Approximate values from a learned model for materials that may not exist (not calculations).

AgZnGaTe3 (Cm) was studied in ML-DFT (r2SCAN) (remark: without LO-TO splitting), where its highest optical phonon frequency at Γ equals 217 cm-1.